Compound & Symmetry & System & Theory & Heat capacity weighted anharmonic linewidth percent of frequency \\
\hline
orthorhombic Cs$_2$KYAs$_2$ & #72 & T/K = 300 & ML-r2SCAN+rVV10 & 3.50 \\
trigonal BaMg$_2$N$_2$ & #164 & T/K = 300 & ML-r2SCAN meta-GGA & 2.82 \\